Approximate values: calculated results with some random noise added.

With the approximate DFT (r2SCAN) functional, the (0/-2) CTL above the VBM for the Sr–Ge complex (Sr<sub>Zr</sub>–Ge<sub>Zr</sub>) in baddeleyite (ZrO<sub>2</sub>) (remark: the host may rearrange around Ge_Zr–Sr_Zr(0)) works out to 0.84 eV.
The value we adopt for the approximate PBE0 (-4/-5) CTL above the VBM of the Ti–P complex (Ti<sub>Si</sub>–P<sub>Si</sub>) in beta-Si<sub>3</sub>N<sub>4</sub> (P6<sub>3</sub>/m) (remark: some electrons of P_Si–Ti_Si(-4) may be the host's own; P_Si–Ti_Si(-4) may not be converged; some electrons of P_Si–Ti_Si(-5) may be the host's own; P_Si–Ti_Si(-5) may not be converged) is about 6.01 eV.
The table lists the approximate DFT (r2SCAN) (+1/0) CTL above the VBM for the Y–Y complex (Y<sub>Hf</sub>–Y<sub>Hf</sub>) in HfZrO<sub>4</sub> (Pc, an ordered alloy) (remark: the host may rearrange around Y_Hf–Y_Hf(+1)) as -0.4 eV.
We report the approximate hybrid DFT (HSE06) (+1/0) CTL above the VBM for the Zn–S complex (Zn<sub>Si</sub>–S<sub>Si</sub>) in diamond cubic Si as -0.09 eV.
The value we adopt for the approximate hybrid DFT (HSE06) (+1/0) CTL above the VBM of As on Si's site next to Sc on Si's site in 4H-SiC (P63mc) is 0.03 eV.
Based on approximate PBE0, the (-2/-4) CTL above the VBM for Si on Hf's site next to Sr on Hf's site in monoclinic HfO2 (P21/c) (remark: some electrons of Si_Hf–Sr_Hf(-4) may be the host's own) is estimated at 5.45 eV.
Here the (+1/0) CTL above the VBM for O on C's site in 3C-SiC (F-43m) is given by approximate hybrid DFT (HSE06) as about 2.09 eV.
Here the (-1/-3) CTL above the VBM for Sr on Hf's site next to Y on Hf's site in HfO2 (Pca21) is given by approximate PBE0 as 1.46 eV.
For the vacancy–F complex (V<sub>O</sub>–F<sub>O</sub>) in alpha-Al<sub>2</sub>O<sub>3</sub>, the approximate hybrid DFT (HSE06) (+2/+1) CTL above the VBM is 3.5 eV.
The approximate DFT (r2SCAN) (+3/+1) CTL above the VBM for a vacancy of O next to interstitial H in theta-Al2O3 (C2/m) (remark: the atom fills the vacancy) is 0.71 eV.
Approximate DFT (r2SCAN) (+1/0) CTL above the VBM for the Re–O complex (Re<sub>Mo</sub>–O<sub>S</sub>) in molybdenite (MoS<sub>2</sub>) (P6<sub>3</sub>/mmc): about 1.4 eV.
